Estimates, from a fitted model

# ML-estimated index n; ML-estimated Debye temperature [kelvins]; ML-estimated hardness [GPa]; ML-estimated formation enthalpy per atom [eV atom⁻¹]
MgNb4Mo2O17, 2.17 421 6.3 -2.55
CsBH24S2O20 (space group Pa-3), 1.45 316 0.84 -1.24
RbGeNO, 1.83 343 5.1 -1.20
EuPdCl4, 1.98 180 1.33 -1.77
NaPbI3, 2.36 113 0.471 -0.91
Li2Si2S5, 2.05 333 2.62 -1.12
Ba0.0203Al0.942Zr0.029Mg0.0087N, 2.16 854 17.6 -1.61
Rb3CoBr6, 1.72 130 0.70 -1.53
cesium dibromoiodide, 1.84 103 0.424 -1.17
Mg4B6SeO12, 1.71 757 10.2 -2.77
Br6PtRb2, 2.06 124 0.85 -1.19
SrCaHf2O6, 2.00 488 9.8 -3.70
BaTl2F4, 1.79 160 1.13 -2.73
Sr5Fe3F19, 1.50 357 2.69 -3.50
TeH8Cl6O2, 1.70 197 0.61 -0.77
LiCaH3, 2.09 752 2.91 -0.59
SrAl2(GeO4)2, 1.63 428 6.4 -2.81
CoAs2Pb2O8, 2.02 285 2.98 -1.43
Ce(NO3)3 (space group P2_1/c), 1.63 257 1.50 -1.00
ZnFeAsS, 3.79 294 3.19 -0.49
AgYbF4, 1.59 281 2.89 -3.19
Pb8Br6Cl32O, 2.07 118 0.54 -0.64
Y1.7Er0.3Se3, 2.75 245 2.74 -2.11
BaHfGeO5, 1.85 378 6.5 -3.08
GaAgP2O7, 1.71 452 7.3 -2.17
CdZn(SiO3)2, 1.78 501 7.9 -2.55